Estimates, from a fitted model

For each compound: ML-estimated static dielectric constant; ML-estimated band gap energy [eV]; ML-estimated thermal conductivity [W/(m K)]; ML-estimated Debye temperature [K]
Cr1 Fe2 O9 Y3 = 22 1.8 3.63 530
Br6 Gd1 I2 Na5 = 6.6 4.4 0.61 160
NaCr(TeS3)2 = 15 1.3 1.10 220
Cs1 Fe1 O8 W2 = 10 2.6 2.25 240
Li0.114Na0.836Ba0.1Nb0.9Ti0.05O3 = 55 3.4 1.40 470
Ba2 Ca3 O15 Ta4 = 36 4.1 1.60 400
Eu1 O6 Ta1 V1 = 27 2.6 3.04 420
Ba1 H1 O5 P1 Zn1 (P212121, orthorhombic) = 10 5.5 1.52 380
auric iodide (AuI3) (P21/c, monoclinic) = 8 1.1 0.71 100
Mg0.42OZn0.58 = 7.5 4.2 16.9 500
Ni2.85Al0.15O4 = 11 1.4 6.9 510
PbSn0.18Ti0.82O3 = 180 3.7 1.58 310
Bi0.12Y0.88VO4 = 13 3.4 6.1 440
Be1 Ga1 Ge1 H1 O5 = 7.4 5.6 6.0 580
Br1 H1 O1 Sr1 = 7.4 5.8 2.24 220
Cs1 Nb1 O7 Te2 = 35 3.7 1.05 270